BaZn(BO3)F (P-6, no. 174), N_O | ML-DD-RSH-CAM (remark: further charges may be stable) | E(+/0) - E_VBM 1.99 eV
C9H19O4PSi (P21, no. 4) | ML-r2SCAN+rVV10 | electron effective mass m* 3.9 m₀
a-HfO2-TiO2-Y2O3-ZrO2 (molar ratio 63.5:21.2:5.8:9.5) | ML-r2SCAN meta-GGA (remark: a learned potential made the glass) | ε(0) 21.3
In (101)/1L-PtTe2 junction | ML-r2SCAN+rVV10 | ideal work of separation (unrelaxed) 0.57 J m-2
Cd2Sb2O7 (Fd-3m, no. 227) | ML-HSE06 hybrid DFT | electronic dielectric constant 4.02
YbMn2Sb2 (P-3m1, no. 164), (20-21) surface plane | ML-r2SCAN meta-GGA | work function Φ 3.74 eV
SrHfO3/Y0.5Bi0.5Sc0.25In0.75O3 on BiSc0.25Lu0.75O3(001) | an ML model of a dielectric-dependent hybrid + SOC (remark: this method failed a lab check) | electron barrier from SrHfO3 into Y0.5Bi0.5Sc0.25In0.75O3 -1.07 eV
CuMnWO6 (P42nm) | ML-HSE06 hybrid DFT | estimated band gap 1.87 eV
SrAl2SiSe3N2 (P212121, no. 19) | ML-HSE06 hybrid DFT | estimated band gap 3.90 eV
CrTeBr (P3m1) | ML-r2SCAN+rVV10 | enthalpy of formation -0.74 eV per atom
wolframite-type ZnWO4, H_i | ML-HSE06 hybrid DFT (remark: further charges may be stable) | E(+/0) - E_VBM 3.94 eV
ZrAs2O7 (C2/c, no. 15) | ML-HSE06 hybrid DFT | estimated band gap 5.92 eV
NaLi2Zr3Se4S2 (Fddd, no. 70), (001) surface plane | ML-r2SCAN meta-GGA | surface energy per unit area 0.43 J m-2
BaSiSb2 (Pnma, no. 62) | ML-r2SCAN+rVV10 | estimated band gap 0.00 eV
Al, isolated Ag solute atom | ML-r2SCAN meta-GGA | solution energy E_sol (elemental solute reference) 0.21 eV
Co4GeSi (P3m1) | ML-r2SCAN meta-GGA | enthalpy of formation -0.11 eV per atom